Learned estimates of DFT results (not first-principles results):

- LaAl(PO4)2 (P-3, #147): ML-DFT (r2SCAN) shear modulus 64 GPa